Estimates for ideal, clean interfaces

K2PtCl4(001)/RbBr(100) junction by ML-predicted r2SCAN+rVV10 → W_sep 0.2 J/m²
Si3Ge(112) [diamond structure (110)]/Bi2In4S9(100) junction by ML-predicted r2SCAN+rVV10 → W_sep 1 J/m²
TiAl3(001)/TiSe(10-10) junction by ML-predicted r2SCAN+rVV10 → W_sep 1.8 J/m²
P63/mmc Cd(0001) on P63/mmc Ti(10-11) by ML-predicted r2SCAN+rVV10 → W_sep 2.7 J/m²
AcH2(110)/Nb2Se(100) junction by ML-predicted r2SCAN+rVV10 → W_sep 1.3 J/m²
LaRu2(111)/Y2C(0001) junction by ML-predicted r2SCAN+rVV10 → W_sep 1.7 J/m²
Zr(0001)/BeO(0001)A junction by ML-predicted r2SCAN+rVV10 (remark: this method failed a lab check: work of separation) → W_sep 2.1 J/m²
HfB12(100)/Ti2GaC(0001) junction by ML-predicted r2SCAN+rVV10 → W_sep 5.2 J/m²
ZrIr3(100)/cubic CdSe(100) junction by ML-predicted r2SCAN+rVV10 (remark: this method failed a lab check: work of separation) → W_sep 2.6 J/m²
Ta2Se3(10-1)/AgTaF6(001) junction by ML-predicted r2SCAN+rVV10 (remark: this method failed a lab check: work of separation) → W_sep 0.4 J/m²
LaZn(110)/β-Co(111) junction by ML-predicted r2SCAN+rVV10 → W_sep 3.2 J/m²
Cmcm SrSn(010) on P6/mmm LaGa2(0001) by ML-predicted r2SCAN+rVV10 → W_sep 1.3 J/m²